Machine-learning estimates, not calculations

| Compound | Method | Remark | W_sep [J/m²] |
|---|---|---|---|
| Na₂Te(111) grown on Ca₂AsI(0001) | ML-predicted r2SCAN+rVV10 | - | 0.2 |
| WSi₂(101) grown on SnSe(010) (Cmcm) | ML-predicted r2SCAN+rVV10 | this method failed a lab check: work of separation | 0.8 |
| Pt(100) grown on trigonal La₂O₃(0001) | ML-predicted r2SCAN+rVV10 | this method failed a lab check: work of separation | 1.5 |
| TaP(001) grown on NaN₃(11-20) | ML-predicted r2SCAN+rVV10 | this method failed a lab check: work of separation | 2.4 |
| Ti(10-10) grown on TiAl(101) | ML-predicted r2SCAN+rVV10 | - | 3.9 |
| Ta(110) bonded to YB-terminated YB₂(11−21) | ML-predicted r2SCAN+rVV10 | this method has passed no lab check, and failed one on pairs that react | 4 |
| ZnSiO₃(110) grown on Si(110) | ML-predicted r2SCAN+rVV10 | - | 1.5 |
| TiSe(10-10) grown on Pt₂Ge₃(201) | ML-predicted r2SCAN+rVV10 | - | 1.4 |
| P21/c XeF4(10-2) on I4/mmm Ba3In2O6(001) | ML-predicted r2SCAN+rVV10 | - | 0.7 |
| La(111) bonded to Nb₂C(0001) | ML-predicted r2SCAN+rVV10 | this method has passed no lab check, and failed one on pairs that react | 3 |
| Fm-3m NbN(100) on Fm-3m Tl2PtCl6(100) | ML-predicted r2SCAN+rVV10 | this method failed a lab check: work of separation | 0.6 |
| GaS(0001) grown on CaTe(100) | ML-predicted r2SCAN+rVV10 | - | 0.2 |